Pb(111) on ZrSi(111) (FeB structure)
functional: ML-r²SCAN+rVV10
remark: this method failed a lab check
work of separation: 1.36 J m-2

Pb(111) on Al-ended V2AlC(0001) (211 MAX structure)
functional: ML-r²SCAN+rVV10
remark: this method failed a lab check
work of separation: 1.34 J m-2

Mg(0001) on BaO(110) (rock salt structure)
functional: ML-r²SCAN+rVV10
remark: this method failed a lab check
work of separation: 1.09 J m-2

Ca(111) on LaScO3(010) (orthorhombic perovskite type)
functional: ML-r²SCAN+rVV10
remark: this method failed a lab check
work of separation: 2.08 J m-2

Ga(010) on Re-terminated ReB2(0001) (rhenium diboride type)
functional: ML-r²SCAN+rVV10
remark: this method failed a lab check
work of separation: 3.34 J m-2

Sr(111) on Li2SiO3(100) (lithium metasilicate type)
functional: ML-r²SCAN+rVV10
remark: this method failed a lab check
work of separation: 0.44 J m-2

Li(110) on B-terminated ReB2(0001) (rhenium diboride type)
functional: ML-r²SCAN+rVV10
remark: this method failed a lab check
work of separation: 2.62 J m-2

Cr(110) on Si3N4(10−10) (α-silicon nitride structure)
functional: ML-r²SCAN+rVV10
remark: this method failed a lab check
work of separation: 3.23 J m-2

Cd(0001) on Sn-ended CaSnO3(010) (orthorhombic perovskite structure)
functional: ML-r²SCAN+rVV10
remark: this method failed a lab check
work of separation: 0.98 J m-2

RuAl(110) on Ta2C(01−11) (anti-CdI2 type)
functional: ML-r²SCAN+rVV10
remark: this method failed a lab check
work of separation: 4.21 J m-2

V(110) on ZrO2-ended BaZrO3(001) (cubic perovskite structure)
functional: ML-r²SCAN+rVV10
remark: this method failed a lab check
work of separation: 1.97 J m-2

Cu(001) on O-terminated PdCoO2(0001) (delafossite type)
functional: ML-r²SCAN+rVV10
remark: this method failed a lab check
work of separation: 2.95 J m-2

Li(110) on Si3N4(10−10) (β-silicon nitride structure)
functional: ML-r²SCAN+rVV10
remark: this method failed a lab check
work of separation: 2.59 J m-2

Pd(001) on Zr-terminated ZrB2(0001) (aluminium diboride type)
functional: ML-r²SCAN+rVV10
remark: this method failed a lab check
work of separation: 5.61 J m-2

Li(110) on CdF2(111) (fluorite structure)
functional: ML-r²SCAN+rVV10
remark: this method failed a lab check
work of separation: 1.87 J m-2

CoAl(110) on Si3N4(0001) (α-silicon nitride structure)
functional: ML-r²SCAN+rVV10
remark: this method failed a lab check
work of separation: 2.18 J m-2